Rough figures, taken from calculations and perturbed at random.

Turning to substitutional nitrogen on the carbon site neighboring an interstitial hydrogen atom (N_{C}–H_{i}) in 3C-silicon carbide, the approximate HSE06 metastable charge-state transition level (+/0) under the CBM amounts to about 1.97 eV.
The approximate HSE06 result for the E_seg (relative to bulk Si0.75Ge0.25) of thallium occupying Ge or Si lattice sites at the interface of Si0.75Ge0.25 on (001)-oriented silicon (1.69×10¹⁴/cm²) (remark: the alloy is an ordered stand-in) is about 0.11 eV.
Question: For HoTe(100) [Fm-3m] grown on Rh(100) [Fm-3m], what is the work per unit area to separate the interface into two free surfaces in approximate r²SCAN+rVV10? Answer: 3.28 J m⁻².
Next is the BaNb2O6(010) [C2221]/Bi2Sn2O7(110) [Fd-3m] interface, where approximate r²SCAN+rVV10 with HSE06 band edges puts the CBO (BaNb2O6 − Bi2Sn2O7) at 0.06 eV.
The approximate r²SCAN charge-state transition level (2-/3-) referenced to the VBM for substitutional magnesium on the silicon site neighboring substitutional scandium on the silicon site (MgSi–ScSi) in 4H-silicon carbide (P63mc) is 1.7 eV.
The short answer is that the approximate HSE06 E_mig for 3D diffusion for Be migration by the interstitial mechanism in SrTiO3 (I4/mcm, tetragonal, charge +2) is 1.54 eV.
If approximate r²SCAN is used for substitutional carbon on the nitrogen site neighboring substitutional oxygen on the nitrogen site (CN–ON) in c-boron nitride, the resulting lowest obtained energy ΔE_min at 3.61 Å defect spacing and charge 0, measured from the closest-pair configuration is about 0.1 eV.
Estimated Eb (N_{O}^{4+} + V_{O}^{2+} -> (N_{O}-V_{O})^{6+}, isolated defects minus complex) for substitutional nitrogen on the oxygen site neighboring an oxygen vacancy (NO–VO) in hexagonal lanthana (P-3m1) (remark: N_O–v_O(+6) has rearranged away from the named sites; N_O–v_O(+6) may not be converged; N_O(+4) may not be converged; a level of N_O–v_O may be missing) (approximate PBE0): -0.53 eV.
Here the VBO (AlAs0.4375P0.5625 − Al0.4375Ga0.5625As) for the interface of AlAs1−xPx (x = 0.5625) with AlxGa1−xAs (x = 0.4375) on GaAs0.8125P0.1875(001) is given by approximate HSE06 + SOC as about -0.66 eV.
Within the approximate r²SCAN approximation, the CBO (In0.25Ga0.75N − GaN) for the interface of In0.25Ga0.75N on GaN(0001) takes the value -0.6 eV.
For reference, the approximate HSE06 + SOC VBO (Si0.53125Ge0.46875 − Si0.375Ge0.625) for the interface of Si1−xGex (x = 0.46875) with Si1−xGex (x = 0.625) on Si(001) is 0.03 eV.
Method: approximate r²SCAN+rVV10 with HSE06 band edges; property: CBO (MoSeTe − ZnPS3); structure: a bilayer with MoSeTe on top of ZnPS3; value: about -0.12 eV.
Using approximate r²SCAN, we find that the interfacial segregation energy (Si bulk reference) for Cu as an interstitial at the interface of Si0.5Ge0.5 on Si(111) (1.95×10¹⁴ per cm²) (remark: another sort of site lies lower; the alloy is an ordered stand-in) is 0.00 eV.
Question: For vacancy-assisted diffusion of substitutional tungsten on copper sites in Cu (copper) (Fm-3m, fcc), what is the binding energy between a solute atom and a vacancy (positive if favourable) in approximate r²SCAN? Answer: about 0.0 eV.
